Formula & Space group & Functional & Frequency of the strongest IR mode [cm-1] \\
\hline
SnCrScS$_4$ & Imma, orthorhombic & ML-r2SCAN+U and HSE06 & 264 \\
NaYGeS$_4$ & P2$_1$, monoclinic & ML-r2SCAN+rVV10 and r2SCAN & 330 \\
BaCu$_2$Se$_2$ & I4/mmm, tetragonal & ML-r2SCAN and PBEsol+U & 119 \\
Cs$_2$Mn$_2$Cu$_4$ReH$_{18}$ & P$\bar{1}$, triclinic & ML-r2SCAN & 1601 \\
LiAl$_2$O$_2$N & Pnnm, orthorhombic & ML-r2SCAN & 668 \\
RaLaAuTe$_2$Se & Cmcm, orthorhombic & ML-r2SCAN+rVV10 and r2SCAN & 114 \\
CaAgAsO$_4$ & Cmcm, orthorhombic & ML-r2SCAN & 757 \\
ordered Ba$_5$Sn$_{1.2}$Ge$_{0.8}$As$_{2.4}$P$_{3.6}$ & Pmm2, orthorhombic & ML-r2SCAN+rVV10 and r2SCAN & 257 \\
SiOS & P2$_1$/c, monoclinic & ML-r2SCAN+rVV10 and r2SCAN & 903 \\
CsLuS$_2$ & R$\bar{3}$m, rhombohedral & ML-r2SCAN+rVV10 and r2SCAN & 180 \\
Ni2SiS3 & R-3 & ML-r2SCAN & 533 \\
Ga$_2$Se$_5$ & I4/m, tetragonal & ML-r2SCAN & 134 \\